film of RuO$_{2}$ on ZnS(110) | ML-DFT (r2SCAN) | interface energy: 0.2 J/m²
film of NbIr$_{3}$ on c-BN(110) | ML-DFT (r2SCAN) | interface energy: 4.2 J/m²
film of TiN on Ge(111) | ML-DFT (r2SCAN) | interface energy: 1.8 J/m²
WIr3 on AlGaSb2(001) | ML-DFT (r2SCAN) | interface energy: 0.8 J/m²
film of YNi on Ge(110) | ML-DFT (r2SCAN) | interface energy: -1.3 J/m²
Dy on ZnO(000-1) | ML-DFT (r2SCAN) | interface energy: -7.1 J/m²
film of Ca$_{2}$In on ZnO(000$\bar{1}$) | ML-DFT (r2SCAN) | interface energy: -3.4 J/m²
film of Pd on BAs(001) | ML-DFT (r2SCAN) | interface energy: -0.6 J/m²
film of MgPd on AlN(10$\bar{1}$0) | ML-DFT (r2SCAN) | interface energy: 2.0 J/m²
film of RhBi on AlN(000$\bar{1}$) | ML-DFT (r2SCAN) | interface energy: 2.2 J/m²
Y on BAs(001) | ML-DFT (r2SCAN) | interface energy: -2.1 J/m²
ZrGa2 on BP(110) | ML-DFT (r2SCAN) | interface energy: 1.5 J/m²
film of Pt$_{5}$Ga$_{3}$ on GaSb(110) | ML-DFT (r2SCAN) | interface energy: 0.3 J/m²
InP3 on 6H-SiC(000-1) | ML-DFT (r2SCAN) | interface energy: 1.6 J/m²
film of Ca$_{2}$N on O-terminated diamond(110) | ML-DFT (r2SCAN) | interface energy: -2.0 J/m²
film of TiSb on Ga$_{2}$AsP(110) | ML-DFT (r2SCAN) | interface energy: 0.6 J/m²
film of LaZn on SiGe(001) | ML-DFT (r2SCAN) | interface energy: -1.0 J/m²
VRh on GaP(001) | ML-DFT (r2SCAN) | interface energy: 0.2 J/m²
film of Mg$_{2}$Cu on 4H-SiC(000$\bar{1}$) | ML-DFT (r2SCAN) | interface energy: 1.4 J/m²
CuSe2 on GaN(0001) | ML-DFT (r2SCAN) | interface energy: 1.1 J/m²
film of PtGe on SiGe(001) | ML-DFT (r2SCAN) | interface energy: 0.5 J/m²
NiAl on Cd2SeTe(001) | ML-DFT (r2SCAN) | interface energy: 1.2 J/m²
film of TaRu on SiGe(110) | ML-DFT (r2SCAN) | interface energy: 0.1 J/m²
PtGa2 on 6H-SiC(000-1) | ML-DFT (r2SCAN) | interface energy: 1.6 J/m²
film of Yb on ZnSe(001) | ML-DFT (r2SCAN) | interface energy: -4.0 J/m²
film of ScNiSi on SiGe(001) | ML-DFT (r2SCAN) | interface energy: 0.8 J/m²
film of Sc on c-BN(110) | ML-DFT (r2SCAN) | interface energy: 0.3 J/m²
film of TiSb$_{2}$ on α-Ga$_{2}$O$_{3}$(0001) | ML-DFT (r2SCAN) | interface energy: -1.9 J/m²
MgPd on AlN(000-1) | ML-DFT (r2SCAN) | interface energy: 2.0 J/m²
MgIr2 on CdS(0001) | ML-DFT (r2SCAN) | interface energy: 0.2 J/m²
film of GdSi$_{2}$ on diamond(111) | ML-DFT (r2SCAN) | interface energy: 2.7 J/m²
TiCu on ZnO(10-10) | ML-DFT (r2SCAN) | interface energy: -2.4 J/m²